These calculated values have been blurred a little, so none is exact

approximate DFT-HSE06 predicts that the H–O complex (H<sub>i</sub>–O<sub>i</sub>) in diamond-cubic Ge (No. 227) has a pairing energy for neutral pair from neutral constituents (positive = bound) of 0.79 eV.
approximate DFT-HSE06 predicts that the Be–Ge complex (Be<sub>Al</sub>–Ge<sub>Al</sub>) in wurtzite AlN (No. 186) has a pairing energy for Fermi energy at mid-gap (positive = bound) of 0.63 eV.
approximate DFT-HSE06 gives the Si–Sn complex (Si<sub>In</sub>–Sn<sub>In</sub>) in bixbyite In<sub>2</sub>O<sub>3</sub> (No. 206) a pairing energy for Fermi level at the host's own trapped hole's level (positive = bound) of 0.06 eV.
approximate DFT-HSE06 gives the Mg–Ta complex (Mg<sub>Hf</sub>–Ta<sub>Hf</sub>) in monoclinic HfO<sub>2</sub> a pairing energy for Fermi energy at mid-gap (positive = bound) of 0.59 eV.
approximate DFT-HSE06 predicts that the Fe–Ga complex (Fe<sub>Ga</sub>–Ga<sub>i</sub>) in wurtzite GaN (No. 186) (remark: Fe_Ga–Ga_i(+1) has rearranged away from the named sites) has a pairing energy for neutral pair from neutral constituents (positive = bound) of 3.32 eV.
approximate DFT-HSE06 predicts that the Si–vacancy complex (Si<sub>C</sub>–V<sub>C</sub>) in 4H-SiC (remark: Si_C–v_C can rearrange into a lower defect) has a pairing energy for (Si<sub>C</sub>-V<sub>C</sub>)<sup>••</sup> formed from Si<sub>C</sub><sup>×</sup> + V<sub>C</sub><sup>••</sup> (positive = bound) of 0.51 eV.
approximate DFT-HSE06 predicts that the C–Na complex (C<sub>O</sub>–Na<sub>i</sub>) in α-quartz SiO<sub>2</sub> has a pairing energy for Fermi energy at mid-gap (positive = bound) of 0.61 eV.
approximate DFT-HSE06 gives the Ti–vacancy complex (Ti<sub>Si</sub>–V<sub>N</sub>) in beta-Si<sub>3</sub>N<sub>4</sub> (No. 176) a pairing energy for neutral pair from neutral constituents (positive = bound) of 2 eV.
approximate DFT-HSE06 predicts that the Sn–vacancy complex (Sn<sub>Ga</sub>–V<sub>Ga</sub>) in monoclinic Ga<sub>2</sub>O<sub>3</sub> (remark: Sn_Ga–v_Ga(+2) can rearrange into a lower defect; the host may rearrange around Sn_Ga–v_Ga(+2); Sn_Ga–v_Ga can rearrange into a lower defect; v_Ga(+1) can rearrange into a lower defect; the host may rearrange around v_Ga(+1); v_Ga can rearrange into a lower defect) has a pairing energy for (Sn<sub>Ga</sub>-V<sub>Ga</sub>)<sup>••</sup> formed from Sn<sub>Ga</sub><sup>•</sup> + V<sub>Ga</sub><sup>•</sup> (positive = bound) of 0.45 eV.
approximate DFT-HSE06 predicts that the Ca–Cu complex (Ca<sub>Al</sub>–Cu<sub>i</sub>) in α-Al<sub>2</sub>O<sub>3</sub> has a pairing energy for (Ca<sub>Al</sub>-Cu<sub>i</sub>)<sup>•</sup> formed from Ca<sub>Al</sub>′ + Cu<sub>i</sub><sup>••</sup> (positive = bound) of 0.98 eV.
approximate DFT-HSE06 gives the F–Hf complex (F<sub>O</sub>–Hf<sub>Zr</sub>) in baddeleyite (ZrO<sub>2</sub>) a pairing energy for (F<sub>O</sub>-Hf<sub>Zr</sub>)<sup>×</sup> formed from F<sub>O</sub><sup>×</sup> + Hf<sub>Zr</sub><sup>×</sup> (positive = bound) of -0.32 eV.
approximate DFT-HSE06 predicts that O on N's site next to a vacancy of N in h-BN (P63/mmc) (remark: O_N–v_N can rearrange into a lower defect) has a pairing energy for (O<sub>N</sub>-V<sub>N</sub>)<sup>••</sup> formed from O<sub>N</sub><sup>•</sup> + V<sub>N</sub><sup>•</sup> (positive = bound) of -1.28 eV.
approximate DFT-HSE06 predicts that the As–Zn complex (As<sub>Si</sub>–Zn<sub>Si</sub>) in diamond cubic Si has a pairing energy for Fermi energy at the conduction band edge (positive = bound) of 1.44 eV.
approximate DFT-HSE06 gives a sulfur divacancy (V<sub>S</sub>–V<sub>S</sub>) in cubic ZnS a pairing energy for (V<sub>S</sub>-V<sub>S</sub>)′′ formed from V<sub>S</sub>′ + V<sub>S</sub>′ (positive = bound) of 0.69 eV.
approximate DFT-HSE06 gives the vacancy–H complex (V<sub>O</sub>–H<sub>i</sub>) in orthorhombic Si<sub>2</sub>N<sub>2</sub>O (No. 36) (remark: the atom fills the vacancy) a pairing energy for neutral pair from neutral constituents (positive = bound) of 1.82 eV.
approximate DFT-HSE06 gives the N–Re complex (N<sub>Se</sub>–Re<sub>W</sub>) in 2H-WSe<sub>2</sub> (remark: the donor level of Re_W is probably too deep) a pairing energy for Fermi energy at mid-gap (positive = bound) of 0.09 eV.
approximate DFT-HSE06 predicts that the vacancy–H complex (V<sub>Sr</sub>–H<sub>i</sub>) in tetragonal TiSrO<sub>3</sub> (remark: sensitive to the host's soft mode; the perfect host can distort, which the reference lacks) has a pairing energy for Fermi energy at the conduction band edge (positive = bound) of 0.5 eV.
approximate DFT-HSE06 gives the Be–Sn complex (Be<sub>Ga</sub>–Sn<sub>Ga</sub>) in zinc-blende GaAs (No. 216) a pairing energy for Fermi energy at the conduction band edge (positive = bound) of 0.5 eV.
approximate DFT-HSE06 gives the Nb–Y complex (Nb<sub>Ti</sub>–Y<sub>Ti</sub>) in anatase TiO<sub>2</sub> (No. 141) a pairing energy for (Nb<sub>Ti</sub>-Y<sub>Ti</sub>)<sup>•</sup> formed from Nb<sub>Ti</sub><sup>•</sup> + Y<sub>Ti</sub><sup>×</sup> (positive = bound) of -0.21 eV.
approximate DFT-HSE06 gives the As–H complex (As<sub>B</sub>–H<sub>i</sub>) in c-BAs a pairing energy for (As<sub>B</sub>-H<sub>i</sub>)′ formed from As<sub>B</sub><sup>×</sup> + H<sub>i</sub>′ (positive = bound) of 0.39 eV.
approximate DFT-HSE06 gives the F–O complex (F<sub>O</sub>–O<sub>i</sub>) in cubic Y<sub>2</sub>O<sub>3</sub> (remark: the host may rearrange around F_O–O_i(0)) a pairing energy for neutral pair from neutral constituents (positive = bound) of 3.38 eV.
approximate DFT-HSE06 gives the Zn–vacancy complex (Zn<sub>Ga</sub>–V<sub>P</sub>) in 3C-GaP (remark: v_P can rearrange into a lower defect) a pairing energy for Fermi energy at the valence band edge (positive = bound) of 1.68 eV.
approximate DFT-HSE06 predicts that the Be–vacancy complex (Be<sub>Al</sub>–V<sub>As</sub>) in zinc-blende AlAs has a pairing energy for neutral pair from neutral constituents (positive = bound) of 2.25 eV.
approximate DFT-HSE06 gives the N–vacancy complex (N<sub>O</sub>–V<sub>O</sub>) in hexagonal La<sub>2</sub>O<sub>3</sub> (remark: a level of N_O–v_O may be missing) a pairing energy for (N<sub>O</sub>-V<sub>O</sub>)<sup>••</sup> formed from N<sub>O</sub><sup>×</sup> + V<sub>O</sub><sup>••</sup> (positive = bound) of 0.38 eV.